compound & symmetry & theory & result \\
\hline
PdAlSb & F-43m & ML-r2SCAN meta-GGA & states at Fermi level 0.246 per eV per atom \\
Y4Sb2Te3S4 & C2/m & ML-r2SCAN+rVV10 & elastic constant (C13) 29 GPa \\
tetragonal BaSe3(001)/c-BN(110) junction & - & ML-r2SCAN+rVV10 with HSE06 band edges & conduction offset (film less substrate) -2.61 eV \\
CoNi5Zn4 & P4/mmm & ML-r2SCAN meta-GGA & interband ε2 (2 eV) 15.6 \\
La2Pd3Si4 & P-4m2 & ML-r2SCAN meta-GGA & least unscreened plasma energy over polarisations 2.85 eV \\
monoclinic TaON(100)/stannite Cu2CdSnTe4(101) junction & - & ML-r2SCAN+rVV10 with HSE06 band edges & conduction offset (film less substrate) 0.09 eV \\
C12H11Cl2HgBiO3 & P-1 & ML-r2SCAN+rVV10 & distance to the next valence band 0.035 eV \\
Hf3WN6 & Cmc21 & ML-r2SCAN meta-GGA & largest shear d 5.8 pC/N \\